# Estimates from a network trained on simulations (not first-principles results)

[ML-r2SCAN] LiFe6Ge5 (space group R-3m), (0001) surface: workfunction = 4.72 eV
[ML-r2SCAN] LaIn5Ir4Pt2 (space group No. 123): plasma energy ħω_p = 4.22 eV
[ML-r2SCAN] VH2 on a Ge(110) substrate: interfacial energy per unit area (γ_int) = 1.19 J/m^2
[ML-HSE06] Bi3InAs4 (space group I4/mmm): predicted E_g = 0.00 eV
[ML-r2SCAN+U] Sr10Pb2Fe3Mo5O30 (space group No. 2): conduction-band effective mass = 2.28 m_0
[ML-GW (G0W0@r2SCAN)] Pd2V2O7 (space group No. 15): predicted E_g = 2.02 eV
[ML-r2SCAN] Cs2PdSi5S12 (space group P4/n), (001) surface: surface energy σ = 0.09 J/m^2
[ML-r2SCAN] CuIn2Ge2N5 (space group No. 47): electrical resistivity at 300 K = 40.1 μΩ·cm
[ML-r2SCAN] RbNaMg2Si4O10F2(20-3) surface (space group No. 12): IP = 6.26 eV
[ML-HSE06 + SOC] Al0.5625Ga0.4375P0.6875Sb0.3125–Ge0.875Sn0.125 heterointerface on Ge(110) (remark: this method failed a lab check): ΔE_v (Al0.5625Ga0.4375P0.6875Sb0.3125 relative to Ge0.875Sn0.125) = -0.98 eV
[ML-r2SCAN+rVV10] LaGaO3(100) with a CuZn(110) overlayer (remark: this method failed a lab check): ideal work of separation = 1.10 J/m^2
[ML-r2SCAN+rVV10 with HSE06 band edges] MgIn2S4 (space group No. 82), point defect V_S (remark: further charges may be stable): trap level E_t − E_v (-1/0) = 2.94 eV